Zn0.0625Cd0.4375Mg0.5Se–Hg0.375Cd0.625S0.3125Te0.6875 heterointerface on CdTe(110) | ML-HSE06+SOC (remark: this method failed a lab check) | electron barrier from the first layer into the second: -0.5 eV